Neural-network predictions:

Ba₂Hf₂TiO₈ (P1̄, #2) was studied in ML-r2SCAN0, where its εs equals 15.
WSO₃·H₂O (P2₁/c, #14) was studied in ML-r2SCAN+U+rVV10 and HSE06, where its εs equals 8.
Within ML-r2SCAN meta-GGA, KHg₃SbO₆ (I2₁3, #199) is found to have an εs of 10.
Ag₂ZnSiSe₄ (Pna2₁, #33) was studied in ML-r2SCAN meta-GGA, where its εs equals 10.
AgTa(AsO₄)₂ (C2/m, #12) was studied in ML-r2SCAN meta-GGA, where its εs equals 14.
Si₈H₂₀F₂CoO₆ (P1̄, #2) was studied in ML-r2SCAN+rVV10 and HSE06, where its εs equals 3.6.
Within ML-r2SCAN and r2SCAN+rVV10, MgSb₂F₈ (C2/m, #12) is found to have an εs of 11.
Within ML-r2SCAN meta-GGA, Ru₄Ge₃Si (R3, #146) is found to have an εs of 46.
Within ML-HSE06 hybrid DFT, BaSrDy₄O₈ (Pmc2₁, #26) is found to have an εs of 20.
MgGd₂PtO₅ (P4/mbm, #127) was studied in ML-r2SCAN meta-GGA, where its εs equals 22.
YMnInTe3 (P-6m2) was studied in ML-r2SCAN and r2SCAN+rVV10, where its εs equals 24.
CsAl₃S₅ (C2/m, #12) was studied in ML-r2SCAN meta-GGA, where its εs equals 9.
Within ML-r2SCAN meta-GGA, LaTeCl (P4/nmm, #129) is found to have an εs of 17.
Within ML-r2SCAN+U and HSE06, Ag₂As₅Ir₃S₇ (Pmn2₁, #31) is found to have an εs of 15.
Within ML-r2SCAN and r2SCAN+rVV10, Li₃CuAt₄ (I4̄2m, #121) is found to have an εs of 5.8.
Within ML-r2SCAN and r2SCAN+rVV10, SnGe₃Te₄ (Pm, #6) is found to have an εs of 44.
Fe(CO3)(O2) (P1) was studied in ML-r2SCAN+U and HSE06, where its εs equals 7.
Within ML-HSE06 hybrid DFT, Zr3Te3Se3O19 (Pn-3m) is found to have an εs of 12.
Within ML-r2SCAN meta-GGA, Na₄Zn₃Ga₈B₂O₂₀ (I4₁md, #109) is found to have an εs of 8.
Ca₃AsCl₃ (Pm3̄m, #221) was studied in ML-r2SCAN and r2SCAN+rVV10, where its εs equals 9.
Within ML-r2SCAN and HSE06, KBa₃Sc₂Ag₂O₉ (P1̄, #2) is found to have an εs of 20.
Bi₂CdS₄ (Fd3̄m, #227) was studied in ML-r2SCAN and r2SCAN+rVV10, where its εs equals 30.
Cs₂RbHg₂F₇ (I4/mmm, #139) was studied in ML-r2SCAN meta-GGA, where its εs equals 12.
Within ML-r2SCAN meta-GGA, Ag₂ScCrS₄ (I4̄, #82) is found to have an εs of 11.
Within ML-r2SCAN meta-GGA, Ge₃P (C2/m, #12) is found to have an εs of 15.
NaAuBr₂ (C2/m, #12) was studied in ML-HSEsol, where its εs equals 5.5.
ZnAl₂SiN₄ (Pmc2₁, #26) was studied in ML-r2SCAN meta-GGA, where its εs equals 9.
Within ML-r2SCAN meta-GGA, TiSnGeO5 (C2/c) is found to have an εs of 55.
Within ML-r2SCAN+U and HSE06, Ti₂V(PO₄)₃ (I4̄2m, #121) is found to have an εs of 12.
Within ML-r2SCAN and r2SCAN+rVV10, Mg₃Cd₆Hg₂Se₆S₅ (C2/m, #12) is found to have an εs of 12.
P₂S₃ (P1̄, #2) was studied in ML-r2SCAN and r2SCAN+rVV10, where its εs equals 6.3.
Within ML-r2SCAN and r2SCAN+rVV10, Sr₇Sn₇Pb₂S₁₆ (Cm, #8) is found to have an εs of 54.